Surrogate-model predictions

crystal	symmetry	system	functional	result
GaP	F-43m	Co interstitial in the +1 charge state, zinc-blende	surrogate HSE06	migration barrier 0.73 eV
In2O3	Ia-3	N migration by the interstitial mechanism, bixbyite, charge +1	ML-predicted r2SCAN	energy barrier for diffusion (excluding formation) 1.88 eV
ZrO2	P42/nmc	B migration by the vacancy mechanism, tetragonal, on Zr's site, paired with a vacancy of Zr, charge -5	surrogate HSE06	diffusion barrier 2.4 eV
bixbyite Y2O3	-	mobile interstitial B [+3]	estimated HSE06	activation energy for migration 2.13 eV
InP	F-43m	diffusing He interstitials [0], zinc-blende	ML-r2SCAN	rate-limiting migration barrier 0.82 eV
SiC	F-43m	Mn_C–V_C pair [-1], 3C	surrogate HSE06	migration enthalpy 4.84 eV
Si	Fd-3m	Sr migration by the interstitial mechanism, diamond-cubic, charge +2	ML-r2SCAN	rate-limiting migration barrier 1.39 eV
ZnSe	F-43m	As on interstitial sites with charge 0, zinc-blende	ML-estimated r2SCAN	activation energy for migration 0.58 eV
ZnO	P63mc	C hopping via vacancies, wurtzite, on O's site, paired with a vacancy of O, charge +2	estimated r2SCAN	long-range migration barrier 1.61 eV
zinc-blende ZnTe	-	interstitial Co atom in charge state +1	surrogate r2SCAN	energy barrier for diffusion (excluding formation) 0.49 eV
AlN	P63mc	Ni_Al–V_Al pair [-2], wurtzite	estimated HSE06	rate-limiting migration barrier 2.62 eV